Estimated by a model fitted to DFT

compound, space group, system, method, remark, (+/0) charge transition level above the VBM [eV]
ZnGaInO4, P2/m, "Mn_Ga-Mg_Zn, chemically ordered alloy", estimated HSE06 hybrid DFT, shallow levels aren't counted, 1.14